None of the values below was calculated or measured; each is a machine-learned estimate of what the named method would yield. Some random noise has been added.

With exchange and correlation described by estimated HSE06, the binding energy (neutral pair relative to its separate neutral parts, positive if bound) for the Ti_i defect in the first coordination shell of Ni at an interstitial site in zinc-blende ZnS is about 1.6 eV.
According to estimated HSE06, the binding energy (energy released when two neutral defects form a neutral pair) for bulk hexagonal BN containing a single Ni atom replacing B and Sb at a site normally held by N as nearest neighbours equals 3.6 eV.
[estimated r2SCAN] The relaxed separation work (lower of the values for leaving the impurity on the film or on the substrate) for the Rh(111)/lithiophosphate-type Li3PO4(110) interface after the addition of H at an areal density of 2.6 nm^-2 (remark: not checked against measurements) is 0.4 J/m².
With exchange and correlation described by estimated HSE06, the defect-defect binding energy for F substituting for C adjacent to the Sb-on-C substitution in 4H-SiC (remark: all defects neutral) is 1.84 eV.
Result for Se occupying one Si site where BaSi6 meets Si(001) (remark: an idealized interface), estimated r2SCAN level, bulk-to-interface transfer energy (dopant energy at the best interface site minus that in the semiconductor): about -2.8 eV.
[estimated r2SCAN+rVV10] The relaxed separation energy per unit area for Nb(110) on baddeleyite-type HfO2(-111) with H impurities at 6.9e14 cm⁻² where the two meet (remark: this method failed a lab check: a work of adhesion's change between two substrates) is 1.5 J/m2.
Estimated r2SCAN+rVV10 | the Ir(111)/B-ended aluminium diboride-type VB2(0001) interface after the addition of Cl at 11.1 atoms per nm² (remark: this method has passed no lab check, and failed one on pairs that react) | relaxed interfacial work of separation | about 1.25 J/m2
Entry for a single Na atom replacing B next to substitutional Ti on the B site in zinc-blende BAs: estimated HSE06 pairing energy (isolated neutral defects minus neutral pair, positive if bound) = 2.4 eV.
For a complex of Cl on the Se sublattice and an added B atom on top of the layer at nearest-neighbour separation in monolayer WSe2, the binding energy (drop in energy from two distant neutral defects to one neutral pair) expected from estimated HSE06 is 2.4 eV.
Estimated HSE06 pair binding strength (energy by which the neutral pair lies below its separate neutral constituents) for B substituting for Ga directly beside Te on the As sublattice in GaAs (F-43m): about 0.7 eV.
Entry for the H_As substitutional defect and the Cu-on-B substitution in adjacent positions in the zinc-blende BAs lattice: estimated HSE06 neutral complex binding energy = 1.9 eV.
At the estimated r2SCAN level, the work of adhesion (energy per area to part the interface into relaxed surfaces, leaving the impurity where the energy is lower) for Ni(001) on Y2SiO5(-111) (X2 oxyorthosilicate structure) with 11.9 C atoms per square nanometre trapped beneath the film (remark: not checked against measurements) is about 0.8 J/m².
At the estimated r2SCAN level, the segregation energy for substitutional Bi on the Si site at the interface of Si(001) with an overlayer of Zr2Cu (remark: an idealized interface) is -1.2 eV.
Estimated HSE06 binding energy (energy released when two neutral defects form a neutral pair) for a complex of substitutional N on the Si site and Li on the Si sublattice at nearest-neighbour separation in SiGe: 1.19 eV.
If estimated HSE06 is used for the 1NN complex of As on the O sublattice with an empty Ti lattice site in TiO2 (I41/amd), the resulting defect binding energy (pair and separate parts all uncharged, positive means bound) is 6.4 eV.
The estimated HSE06 prediction for the neutral-state binding energy of an interstitial Cl atom adjacent to Sb occupying one S site in bulk 2H-WS2 is about 0.0 eV.
Our estimated r2SCAN estimate of the minimum segregation energy (interface minus semiconductor interior, at the most favourable site) for the Cr3Ga/Si(111) heterointerface hosting substitutional N (remark: an idealized interface) is about -2.1 eV.
The estimated HSE06 functional places the association energy (energy released on pairing, with all species neutral) for a defect pair in silicon with Cl substituting for Si next to the Ru_Si substitutional defect at 2.3 eV.
